formula & symmetry & system & method & remark & result \\
\hline
Sb2O5 & P4/nmm & - & ML-DFT-HSE06 & - & estimated band gap in the presence of spin-orbit coupling 2.1 eV \\
C3 F1 Ga1 N2 O6 Rh2 & P1, No. 1 & - & ML-DFT-r2SCAN & - & ΔH$_f$ (incl. SOC) -1.0 eV/atom \\
As4 Hg1 Mg1 Sn2 & I$\bar{4}$, No. 82 & - & ML-r²SCAN+rVV10 and r²SCAN & - & piezoelectric voltage constant g$_{33}$ maximized over crystal orientation 7 mV m/N \\
Ag4 Ge2 Sr3 & C2/m, No. 12 & - & ML-DFT-r2SCAN & - & mean ε2 over 800–2500 nm (interband only, no Drude term) 25 \\
Co1 Mn4 Ta5 & P4/mmm, No. 123 & - & ML-DFT-r2SCAN & - & interband imaginary permittivity ε″ at 2 eV 30 \\
Co1 P1 Pd5 & P4/mmm, No. 123 & - & ML-DFT-r2SCAN & - & lowest bare plasma energy over all polarisations 3.9 eV \\
Cl7 Nb3 Te1 & P3m1, No. 156 & - & ML-r²SCAN+rVV10 and r²SCAN & - & strongest IR peak position 285 cm⁻¹ \\
B6 Ba7 O18 Zr1 & R$\bar{3}$, No. 148 & Zr-site Co (Co$_{\mathrm{Zr}}$), in the growth that favours it most & ML-r²SCAN with HSE06 band edges & further charges may be stable & formation energy E$_f$ of the defect with charge +1 for a Fermi level at the top of the valence band 0.8 eV \\